Surrogate-model predictions

When P63/mmc RhTe(10-10) on I4/mcm CuAl2(211) is calculated with ML-r2SCAN+rVV10, the work of separation per unit area is 1.8 J/m^2.

We ran ML-r2SCAN+rVV10 on an orthorhombic FeB (110)/spinel ZnRh₂O₄ (110) junction (remark: this method failed a lab check: work of separation) and found that its work of separation per unit area is 3.2 J/m^2.

When a rock-salt NbN (100)/rhombohedral SrCN₂ (01-12) junction is calculated with ML-r2SCAN+rVV10 (remark: this method failed a lab check: work of separation), the work of separation per unit area is 1 J/m^2.

When a γ-Ni (110)/Cu3Au-type HfIr₃ (110) junction is calculated with ML-r2SCAN+rVV10, the work of separation per unit area is 4.3 J/m^2.

We ran ML-r2SCAN+rVV10 on a tetragonal FeNi (001)/cubic LaMg₂ (100) junction and found that its work of separation per unit area is 2.6 J/m^2.

We ran ML-r2SCAN+rVV10 on a trigonal SrSb₂O₆ (11-20)/trigonal HfS₂ (0001) junction and found that its work of separation per unit area is 0.3 J/m^2.

We ran ML-r2SCAN+rVV10 on an orthorhombic ZrTe₅ (010)/hexagonal PtSb (10-10) junction and found that its work of separation per unit area is 0.3 J/m^2.

We ran ML-r2SCAN+rVV10 on R-3m RbDyO2(0001) on R-3 CrGeTe3(0001) and found that its work of separation per unit area is 0.3 J/m^2.

We ran ML-r2SCAN+rVV10 on P4/mmm BaNb4O6(001) on P6/mmm NdGa2(10-12) and found that its work of separation per unit area is 2.1 J/m^2.

We ran ML-r2SCAN+rVV10 on a delafossite PtCoO₂ (0001)/orthorhombic Cu₂SnTe₃ (121) junction and found that its work of separation per unit area is 3.4 J/m^2.

When Pnnm PtGe2(010) on Fm-3m KBr(100) is calculated with ML-r2SCAN+rVV10 (remark: this method failed a lab check: work of separation), the work of separation per unit area is 0.3 J/m^2.

When a TaN (10-10) (P-6m2)/half-Heusler TmNiSb (100) junction is calculated with ML-r2SCAN+rVV10 (remark: this method failed a lab check: work of separation), the work of separation per unit area is 1.9 J/m^2.

When R-3m Y2C(10-14) on Cmcm ScSi(001) is calculated with ML-r2SCAN+rVV10, the work of separation per unit area is 1.9 J/m^2.

When a 3C-Ag (110)/cubic Ge (100) junction is calculated with ML-r2SCAN+rVV10 (remark: this method failed a lab check: work of separation), the work of separation per unit area is 1.8 J/m^2.

When a hexagonal Hf₅Ge₃ (10-11)/cubic ThO₂ (110) junction is calculated with ML-r2SCAN+rVV10 (remark: this method failed a lab check: work of separation), the work of separation per unit area is 1.7 J/m^2.

When R-3m KLaTe2(0001) on P-3m1 CaI2(0001) is calculated with ML-r2SCAN+rVV10, the work of separation per unit area is 0.2 J/m^2.

We ran ML-r2SCAN+rVV10 on a CrB-type TaB (001)/hexagonal ZrB₂ (10-11) junction and found that its work of separation per unit area is 7.1 J/m^2.

When a CrB-type TaB (010)/t-HfO₂ (001) junction is calculated with ML-r2SCAN+rVV10 (remark: this method failed a lab check: work of separation), the work of separation per unit area is 2.9 J/m^2.

We ran ML-r2SCAN+rVV10 on a tetragonal Pt₂Si (101)/MgCu2-type HfMo₂ (111) junction and found that its work of separation per unit area is 4.2 J/m^2.

We ran ML-r2SCAN+rVV10 on I4/m Hf5Te4(100) on I4/mmm RbAgO(110) (remark: this method failed a lab check: work of separation) and found that its work of separation per unit area is 0.6 J/m^2.

When a rhombohedral PdCoO₂ (01-15)/tetragonal AgInSe₂ (101) junction is calculated with ML-r2SCAN+rVV10 (remark: this method failed a lab check: work of separation), the work of separation per unit area is 1.5 J/m^2.

When a NaCl-type HgPo (100)/cubic VN (100) junction is calculated with ML-r2SCAN+rVV10, the work of separation per unit area is 1.1 J/m^2.

When a L12 ThRh₃ (110)/cubic LaP (100) junction is calculated with ML-r2SCAN+rVV10 (remark: this method failed a lab check: work of separation), the work of separation per unit area is 3.1 J/m^2.

When Fm-3m Fe3Si(100) on P4/mbm V3B2(201) is calculated with ML-r2SCAN+rVV10, the work of separation per unit area is 4.8 J/m^2.

We ran ML-r2SCAN+rVV10 on a CsCl-type TiTc (111)/cubic TiRu (111) junction and found that its work of separation per unit area is 6.9 J/m^2.

When a B2 TmTl (100)/tetragonal Ir₃Si (001) junction is calculated with ML-r2SCAN+rVV10, the work of separation per unit area is 4.6 J/m^2.

We ran ML-r2SCAN+rVV10 on Fm-3m Pd(100) on C2/m Hf2Te(001) and found that its work of separation per unit area is 2.9 J/m^2.

When a δ-TaNi₃ (010)/cubic LaCd (100) junction is calculated with ML-r2SCAN+rVV10, the work of separation per unit area is 3.7 J/m^2.

We ran ML-r2SCAN+rVV10 on P6222 NbSi2(0001) on R-3c Ga2O3(0001) (remark: this method failed a lab check: work of separation) and found that its work of separation per unit area is 1.6 J/m^2.

When Im-3 CoSb3(110) on F-43m BP(110) is calculated with ML-r2SCAN+rVV10, the work of separation per unit area is 1.8 J/m^2.

When Pm-3m TbMg(110) on P-4m2 InGaSb2(100) [zincblende (110)] is calculated with ML-r2SCAN+rVV10 (remark: this method failed a lab check: work of separation), the work of separation per unit area is 1.7 J/m^2.

When an orthorhombic PtGe₂ (010)/body-centered cubic Ag₃PO₄ (110) junction is calculated with ML-r2SCAN+rVV10 (remark: this method failed a lab check: work of separation), the work of separation per unit area is 1.4 J/m^2.